Learned estimates of DFT results for real and hypothetical materials (not simulated directly):

We ran ML-r2SCAN meta-GGA on WSrRaO5 in #62 (at T = 300 K) and found that its phonon thermal conductivity of the isotopically pure crystal is 1.7 W m⁻¹ K⁻¹.